# Output of a DFT surrogate for possibly hypothetical materials (not first-principles results)

At the ML-r2SCAN with HSE06 band edges level, V_Mg in CdMgGe2P4 in I-4 (remark: further charges may be stable) shows a (+/0) defect level above the top of the valence band of 0.5 eV. According to ML-r2SCAN+rVV10 with HSE06 band edges, Ca_i in CdCa5Te6 in C2/m (remark: further charges may be stable) has a (+/0) defect level above the top of the valence band of 1.8 eV. According to ML-r2SCAN with HSE06 band edges, Br_S in RbPt2S3 in R-3m (remark: further charges may be stable) has a (+/0) defect level above the top of the valence band of 1.2 eV. According to ML-r2SCAN with HSE06 band edges, Mg_Np in RbNpS2 in R-3m (remark: further charges may be stable) has a (+/0) defect level above the top of the valence band of 0.2 eV. According to ML-DFT-HSE06, Tl_i in thallium phosphide in P6_3mc (remark: further charges may be stable) has a (+/0) defect level above the top of the valence band of 0.2 eV. At the ML-DFT-HSE06 level, S_Rb in RbCuZrSe2S in Cmcm (remark: further charges may be stable) shows a (+/0) defect level above the top of the valence band of 0.2 eV. According to ML-DFT-HSE06, La on Cu's site in CuPN2 in I-42d (remark: further charges may be stable) has a (+/0) defect level above the top of the valence band of 2.5 eV. At the ML-DFT-HSE06 level, Ni_Ag in Ag2CdSnSeS3 in Cm (remark: further charges may be stable) shows a (+/0) defect level above the top of the valence band of 0.7 eV.